Lu2Hf3Mg2ZnO12 (No. 15), migration of the Mg vacancy, ion charge: 2, path: the easiest | ML-r2SCAN+U on a learned potential's paths | migration energy: 2.1 eV
AlxGa1−xSb (x = 0.5)/AlAs1−xSbx (x = 0.4375), pseudomorphic on InP(001) | ML-HSE06 with spin–orbit coupling (remark: this method failed a lab check) | conduction-band edge of AlAs0.5625Sb0.4375 above that of Al0.5Ga0.5Sb: -0.1 eV
Tb2VO4(PO4) (No. 119) | ML-r²SCAN (remark: without LO-TO splitting) | highest-frequency Γ mode without LO–TO splitting: 1042 cm^-1
strontium chromium nitride (Sr2CrN3) (No. 2), Se_{N}, in the growth that favours it most | ML-r2SCAN with HSE06 band edges (remark: further charges may be stable) | defect formation energy at mid-gap: 2.4 eV
rhombohedral NaTlO2 (10-14)/hexagonal VB2 (10-12) interface | ML-r2SCAN+rVV10 (remark: this method failed a lab check) | work of interfacial separation: 3.2 J/m²
KNbO3/PbZr0.75Sn0.25O3 on PbZr0.75Sn0.25O3(001) | an ML model of a dielectric-dependent hybrid with spin–orbit coupling (remark: this method failed a lab check) | valence-band edge of KNbO3 above that of PbZr0.75Sn0.25O3: -0.4 eV
wurtzite-stannite Li2CdGeS4 | ML-HSE | estimated band gap: 3.5 eV
In0.125Ga0.875As0.6875P0.3125/AlAs1−xSbx (x = 0.125), pseudomorphic on InP(001) | ML-HSE06 with spin–orbit coupling (remark: this method failed a lab check) | conduction-band edge of AlAs0.875Sb0.125 above that of In0.125Ga0.875As0.6875P0.3125: 0.4 eV